{"formula": "NbIr/amorphous Al₂O₃ interface", "xc": "ML-r2SCAN meta-GGA", "remark": "a learned potential made the glass", "unrelaxed work of separation [J/m²]": 2.72}